{"formula": "Cs₅InMo₄O₁₆", "sg": "C2/c", "case": "fluorine-on-oxygen substitution (F_O)", "xc": "ML-r²SCAN with HSE06 band edges", "remark": "further charges may be stable", "transition level above valence band (0/-1) [eV]": 5.0}